Note: every value here is a machine-learned estimate of the named method's result; none was calculated or measured. Some random noise has been added.

In the surrogate HSE06 hybrid DFT description of Al on Ge's site next to La on Ge's site in rutile GeO2 (P42/mnm), the association energy (neutral defects, energy cost of separating the pair) is about 0.7 eV.
What does surrogate HSE06 hybrid DFT give for the pairing energy for neutral pair from neutral constituents (positive if bound) of vanadium at an interstitial site complexed with a missing O atom in zinc oxide? 0.9 eV.
The binding energy (positive if they attract) (between neutral defects) that surrogate HSE06 hybrid DFT assigns to an interstitial tantalum atom paired with an interstitial hydrogen atom in O4 Si1 Zr1 (#141) is 1.39 eV.
Based on surrogate HSE06 hybrid DFT, the binding energy of the complex (isolated defects minus complex) for neutral pair from neutral constituents for Cr on Ga's site next to Ta on Ga's site in β-Ga2O3 (C2/m) is estimated at -0.14 eV.
Modelling the Va_Zn–Si_S complex in zincblende ZnS (F4̄3m) with surrogate HSE06 hybrid DFT, one finds that the binding energy (positive if they attract) (between neutral defects) is 2.9 eV.
In this work, the pairing energy for neutral defects (energy cost of separating the pair) for the Au_B-Si_N complex in h-BN (P63/mmc) at the surrogate HSE06 hybrid DFT level is about 5.2 eV.
For a defect pair of beryllium incorporated on the silicon sublattice and zinc incorporated on the silicon sublattice in quartz (SiO₂) (P3₂21), the surrogate HSE06 hybrid DFT E_bind (energy released on pairing) for neutral pair from neutral constituents is 2.8 eV.
[surrogate HSE06 hybrid DFT] The binding energy (positive if they attract) (between neutral defects) for Mg on In's site next to interstitial vanadium in bixbyite In2O3 (Ia-3) is 3.9 eV.
In this work, the Eb (energy released on pairing) for neutral pair from neutral constituents for a complex of interstitial Pd and Cr on the B site (Pd_i–Cr_B) in zinc-blende BAs at the surrogate HSE06 hybrid DFT level is about 2.88 eV.
